Estimated by a model fitted to DFT

surrogate DFT-HSE06 run on SiC [F-43m], Mn migration by the vacancy mechanism, 3C, on Si's site, paired with a vacancy of Si, charge 0 finished: migration barrier = 5.17 eV